Machine-learning estimates, not calculations

cubic SrTl(111) on α-CdP2(110) / ML-predicted r²SCAN+rVV10 (remark: this method failed a lab check: work of separation) / work of separation 1.27 J/m²
tetragonal dihafnium silicide (001) on orthorhombic ruthenium diantimonide (101) / ML-predicted r²SCAN+rVV10 (remark: this method failed a lab check: work of separation) / work of separation 4.05 J/m²
trigonal Ni2In3(01-11) on CsCl-type thallium chloride (110) / ML-predicted r²SCAN+rVV10 (remark: this method failed a lab check: work of separation) / work of separation 0.57 J/m²
Td-WTe2(001) on fcc rhodium(111) / ML-predicted r²SCAN+rVV10 / work of separation 1.66 J/m²
cubic lutetium monosulfide (100) on ferroelectric orthorhombic hafnium oxide (100) / ML-predicted r²SCAN+rVV10 (remark: this method failed a lab check: work of separation) / work of separation 1.33 J/m²
fcc thorium(100) on cubic gallium arsenide (110) / ML-predicted r²SCAN+rVV10 (remark: this method failed a lab check: work of separation) / work of separation 2.05 J/m²
cubic Ni3Ge(111) on rhombohedral Bi4Se3(0001) / ML-predicted r²SCAN+rVV10 / work of separation 1.22 J/m²
post-perovskite CaPtO3(010) on monoclinic PbTi3O7(001) / ML-predicted r²SCAN+rVV10 / work of separation 1.66 J/m²
tetragonal tungsten monoboride (001) on cubic zinc sulfide (100) / ML-predicted r²SCAN+rVV10 (remark: this method failed a lab check: work of separation) / work of separation 1 J/m²
monoclinic tantalum diarsenide (20-1) on AlB2-type ThNi2(0001) / ML-predicted r²SCAN+rVV10 / work of separation 3.29 J/m²
strontium(111) coating on tungsten disilicide (110) / ML-predicted r²SCAN+rVV10 (remark: this method has passed no lab check, and failed one on pairs that react) / work of separation 1.82 J/m²
hexagonal cadmium sulfide (10-10) on tetragonal lanthanum oxyfluoride (101) / ML-predicted r²SCAN+rVV10 / work of separation 0.9 J/m²
fcc actinium(110) on cubic LaRu2(110) / ML-predicted r²SCAN+rVV10 / work of separation 2.64 J/m²
hexagonal molybdenum monocarbide (11-20) on CsCl-type TbZn(110) / ML-predicted r²SCAN+rVV10 / work of separation 3.53 J/m²
orthorhombic Ti6Ge5(010) on monoclinic gallium(III) selenide (010) / ML-predicted r²SCAN+rVV10 (remark: this method failed a lab check: work of separation) / work of separation 1.28 J/m²
Pnma SrHfO3(010) on F-43m VFeSb(100) / ML-predicted r²SCAN+rVV10 / work of separation 1.76 J/m²
rhodium(001) coating on scandium disilicate (110) / ML-predicted r²SCAN+rVV10 (remark: this method failed a lab check: a work of adhesion's change between two substrates) / work of separation 1.24 J/m²
trigonal platinum diselenide (0001) on cubic MgPd(111) / ML-predicted r²SCAN+rVV10 / work of separation 1.31 J/m²
orthorhombic PtGeSe(010) on orthorhombic calcium chloride (010) / ML-predicted r²SCAN+rVV10 / work of separation 0.28 J/m²
tetragonal tungsten disilicide (110) on cubic neodymium hexaboride (111) / ML-predicted r²SCAN+rVV10 / work of separation 2.34 J/m²
cubic YIr2(100) on cubic lanthanum antimonide (100) / ML-predicted r²SCAN+rVV10 / work of separation 2.09 J/m²
P63/mmc AuSn(0001) on P63/mmc Pt2Si3(0001) / ML-predicted r²SCAN+rVV10 / work of separation 1.6 J/m²
tetragonal copper indium diselenide (101) on 4H-CdBr2(0001) / ML-predicted r²SCAN+rVV10 / work of separation 0.15 J/m²
cubic sodium bromide (100) on α-Li3N(10-10) / ML-predicted r²SCAN+rVV10 / work of separation 0.26 J/m²
orthorhombic potassium aurate (011) on trigonal lanthanum oxide (0001) / ML-predicted r²SCAN+rVV10 / work of separation 0.81 J/m²
hexagonal cobalt(10-10) on hexagonal tantalum disilicide (10-11) / ML-predicted r²SCAN+rVV10 / work of separation 4.26 J/m²
cubic lanthanum hafnate (110) on orthorhombic lanthanum gallate (100) / ML-predicted r²SCAN+rVV10 / work of separation 1.09 J/m²
rock-salt indium monotelluride (100) on tetragonal pentatungsten trisilicide (100) / ML-predicted r²SCAN+rVV10 / work of separation 1.57 J/m²
cubic Ni3Ge(100) on hexagonal molybdenum mononitride (10-10) / ML-predicted r²SCAN+rVV10 / work of separation 4.34 J/m²
I4/mmm In(110) on I4/mcm Hf2Ge(211) / ML-predicted r²SCAN+rVV10 / work of separation 2.15 J/m²
orthorhombic SrSn(010) on cubic LuMg(111) / ML-predicted r²SCAN+rVV10 / work of separation 1.23 J/m²
cubic scandium trialuminide (111) on cubic cobalt aluminide (110) / ML-predicted r²SCAN+rVV10 / work of separation 3.28 J/m²